Properties predicted by machine learning (not simulated directly):

[ML-r2SCAN, quasi-harmonic to first order] Ca₂Y₅In₅Au₁₂ [R3̄m]: r²SCAN orientation-averaged coefficient of linear thermal expansion at 300 K = 17 ppm/°C
[ML-hybrid DFT (HSE06)] Lu₃Mn₂V₃O₁₄ (100) [C2/c], from the bulk band edges: ionisation energy = 5.9 eV